Estimates, from a fitted model

For each compound: ML-estimated refractive index; ML-estimated room-temperature thermal conductivity [W/(m K)]; ML-estimated band gap [electron volts]; ML-estimated characteristic Debye temperature [K]; ML-estimated volume per atom V₀ [Å³]
PbICl, 2.6 0.500 3.15 121 31.2
(OH4)2TeCl6, 1.7 0.89 3.78 197 16.17
Cs5As4B2SiP, 2.4 0.92 1.78 141 33.4
BeMgSiO4(OH), 1.6 4.62 7.90 756 9.03
Ce4Cl2O5, 2.0 2.52 2.85 334 17.69
CsPt2F5, 1.9 1.80 2.16 184 17.30
Eu2Co(SO4)2(WO3)2, 1.9 2.72 2.51 322 13.25
cubic Cs3Se3Bi (#198), 2.2 0.419 1.91 113 41.7
Ca5Zr2N6, 2.5 4.09 1.95 505 15.83
H2Se (selenium hydride), 1.8 4.19 4.24 166 17.22
Li2BH4ClO4, 1.5 1.85 6.86 468 9.72
cubic Gd4Si3O12 (#220), 1.8 3.32 6.54 462 12.49
GeH8N2Br6, 1.8 1.02 3.26 184 17.26
NaSn4Ta3O12 (R3c), 2.3 1.42 3.03 292 15.01
CsZrGePO7, 1.7 2.19 5.54 422 15.51
tetragonal Rb2MgI4(H2O)2 (#136), 1.7 0.68 4.78 143 25.7